Machine-learning estimates, not calculations

Task: estimate the ML-estimated HSE06 result for a pair made of Sb incorporated on the Al sublattice and W incorporated on the Al sublattice (SbAl–WAl) in aluminum nitride.
Answer: pair binding energy for neutral defects (energy cost of separating the pair) 0.85 eV

Q: What does surrogate HSE06 give for In on Zr's site next to S on O's site in monoclinic ZrO2 [P21/c]?
A: The pair binding energy for (In_Zr–S_O)′ from In_Zr′ + S_O^{×} (energy cost of separating the pair) is 0.59 eV.